crystal & space group & theory & remark & result \\
\hline
Ac1 O4 Y1 & Cm, No. 8 & ML-HSE06 & - & high-frequency dielectric constant ε$_{∞}$ 3.62 \\
Ba2 Cd1 Se3 & I$\bar{4}$m2, No. 119 & ML-r2SCAN+rVV10 & - & incompressibility 40.6 GPa \\
Al(100) contact to ML GaS & - & ML-r2SCAN+rVV10 & - & work per unit area to rigidly separate the interface 0.27 J/m2 \\
MgS/In$_{0.5625}$Al$_{0.25}$Ga$_{0.1875}$As$_{0.1875}$P$_{0.8125}$ heterojunction (substrate: GaAs(001)) & - & ML-HSE06+SOC & this method failed a lab check & conduction band offset E$_{c}$(In$_{0.5625}$Al$_{0.25}$Ga$_{0.1875}$As$_{0.1875}$P$_{0.8125}$) − E$_{c}$(MgS) -0.37 eV \\